# Properties predicted by machine learning for real and hypothetical materials (not first-principles results)

We ran ML-r2SCAN with HSE06 band edges on a Si-for-Ga substitution in hexagonal SrGa(BO₃)F₂ in P6₃/m, no. 176 (in the growth that favours it most) (remark: further charges may be stable) and found that its defect formation energy at the valence band maximum (q = 0) is 2.59 eV.
We ran ML-r2SCAN with HSE06 band edges on an As antisite on the Rh site in rhombohedral RhAsSe in R3̄, no. 148 (in the growth that favours it most) (remark: further charges may be stable) and found that its defect formation energy at the valence band maximum (q = 0) is 1.32 eV.